{"formula": "KTl₂VSe₄", "sg": "I4̄2m", "xc": "ML-DFT (r2SCAN)", "electronic permittivity by r2SCAN": 7.2}
{"formula": "GdB₂O₄F", "sg": "Pbca", "xc": "ML-hybrid DFT (HSE06)", "electronic permittivity": 2.7}